These calculated values have been blurred a little, so none is exact

- baddeleyite-type HfO2, defect pair of Sr at the Hf position and N at the O position: approximate HSE binding energy (positive if they attract) (N_O(-1) + Sr_Hf(-2) → N_O–Sr_Hf(-3)) -0.59 eV
- monoclinic ZrO2, defect pair of the O vacancy and Ge at the Zr position: approximate HSE binding energy (positive if they attract) (Ge_Zr(0) + v_O(+2) → Ge_Zr–v_O(+2)) 0.85 eV
- wurtzite GaN [P63mc], P on N's site next to interstitial Li: approximate HSE binding energy (positive if they attract) (Fermi level at mid-gap) 0.28 eV
- bixbyite In2O3 [Ia-3], Zr on In's site next to a vacancy of In: approximate HSE (remark: Zr_In–v_In(+2) can rearrange into a lower defect; the host may rearrange around Zr_In–v_In(+2); the host may rearrange around v_In(+1)) binding energy (positive if they attract) (Zr_In(+1) + v_In(+1) → Zr_In–v_In(+2)) 0.48 eV